Estimates, from a fitted model

Columns: ML-estimated bandgap [eV]; ML-estimated atomic volume [Å³]
Sc0.5Al0.5N (space group No. 186) 4.00 11.4
Yb6TaVSn6O26 3.66 12.3
Na1.2Ag0.8BiP2S7 1.76 23
CaTi2(VO5)2 (space group No. 14) 2.39 12.8
Pb3Bi2MgN9 1.41 16.3
Ba2InSbO6 3.08 14.1
Li0.2Na1.8CuC2O6 (space group No. 14) 2.87 11.5
Tl2ZrBr6 3.16 32